Ba2MnZrO6 in #225 by ML-r2SCAN+U → predicted direct band gap deformation potential ∂Eg,dir/∂ln V -8.2 eV